| Formula | Theory | Remark | Result |
|---|---|---|---|
| Al$_{0.1875}$Ga$_{0.8125}$As/In$_{0.6875}$Al$_{0.3125}$P heterojunction, coherently strained to (110)-oriented InP | ML-HSE06+SOC | this method failed a lab check | conduction band lineup (In$_{0.6875}$Al$_{0.3125}$P measured from Al$_{0.1875}$Ga$_{0.8125}$As) 0.39 eV |
| amorphous Ta48Si43Hf9 oxide | ML-r²SCAN+rVV10 | a learned potential made the glass | gravimetric density 5.36 g cm⁻³ |